Learned estimates of DFT results for materials that may not exist:

* tetragonal BaHI(001)/tetragonal AlGaAs2(100) [zincblende (110)] junction: ML-r2SCAN+rVV10 (remark: this method failed a lab check) ideal work of separation (W_sep) 0.2 J m-2